Machine-learning estimates, not calculations

theta-Al2O3 (C2/m), Cl on O's site next to P on Al's site
functional: estimated DFT-HSE06
remark: shallow levels aren't counted
(-/3-) charge transition level above the VBM: 6.44 eV

Si-I, defect pair of an interstitial Cr atom and a S substitutional
functional: estimated DFT-HSE06
association energy (positive = bound) for S<sub>Si</sub>[0] + Cr<sub>i</sub>[+] ⇌ (S<sub>Si</sub>-Cr<sub>i</sub>)[+]: 1.23 eV